Surrogate-model predictions

According to ML-predicted HSE06, the N_i-O_i pair in wurtzite GaN has an energy released by the reaction N_i(+1) + O_i(+1) → N_i–O_i(+2) of 1.42 eV.
According to surrogate HSE06, a nearest-neighbor pair of a missing Zr atom and Ge at a Zr site in Hf0.5Zr0.5O2 in hafnia's polar orthorhombic form, with Hf and Zr in alternate (001) planes has a binding energy of the -4 complex of 0.69 eV.
According to estimated HSE06, a complex of a Co atom at an interstitial site and an extra, interstitial N atom in monoclinic HfO2 has a fixed-charge binding energy (q = -3) of 0.57 eV.
According to ML-estimated HSE06, the Ca_Ge-O_i pair in Ge-I has an energy lowering upon pairing, Ca_Ge(0) + O_i(0) → Ca_Ge–O_i(0) of 1.03 eV.